These calculated values have been blurred a little, so none is exact

Compound; Space group; System; Method; Result
tungstenite (WS2); P63/mmc; C_S-Mo_W complex; approximate DFT-HSE06; complex binding energy for (C_S-Mo_W)′′ from C_S′′ + Mo_W^{×} (energy released on pairing) 0.11 eV
c-BAs; -; As_B-Be_B complex; approximate DFT-HSE06; complex binding energy for (As_B-Be_B)^{•} from As_B^{••} + Be_B′ (energy released on pairing) 1.18 eV